Learned estimates of DFT results for real and hypothetical materials.

| formula | space group | system | theory | remark | result |
|---|---|---|---|---|---|
| Al3Mg6N31 | P21, No. 4 | point defect C_N, in the growth that favours it most | ML-r2SCAN with HSE06 band edges | further charges may be stable | formation energy with the Fermi level at midgap 1.38 eV |
| SnSe2 | R-3m, No. 166 | point defect Sn_i, in the growth that favours it most | ML-r2SCAN+rVV10 with HSE06 band edges | further charges may be stable | formation energy with the Fermi level at midgap -0.10 eV |
| ZnMn3S4 | Cc, No. 9 | point defect F_S | an ML model of the study of a defect (r2SCAN+rVV10, against HSE06's band edges) | further charges may be stable | defect formation enthalpy at mid-gap EF under the growth conditions most favourable to the defect 1.30 eV |
| Sn3ZnLiN5 | P21, No. 4 | point defect O_N | an ML model of the study of a defect (r2SCAN, against HSE06's band edges) | further charges may be stable | defect formation enthalpy at mid-gap EF under the growth conditions most favourable to the defect -0.14 eV |
| Cd2GeSiP4 | I-4, No. 82 | point defect C_P, in the growth that favours it most | ML-r2SCAN with HSE06 band edges | further charges may be stable | formation energy with the Fermi level at midgap 2.08 eV |
| Al3BP4 | P-43m, No. 215 | point defect P_Al, in the growth that favours it most | ML-r2SCAN with HSE06 band edges | further charges may be stable | formation energy with the Fermi level at midgap 1.53 eV |
| HfCaN2 | R-3m, No. 166 | point defect V_Hf, in the growth that favours it most | ML-r2SCAN with HSE06 band edges | further charges may be stable | formation energy with the Fermi level at midgap 6.98 eV |
| CdIn4As4Te | R3m | interstitial Be | an ML model of the study of a defect (r2SCAN+rVV10, against HSE06's band edges) | further charges may be stable | defect formation enthalpy at mid-gap EF under the growth conditions most favourable to the defect 1.22 eV |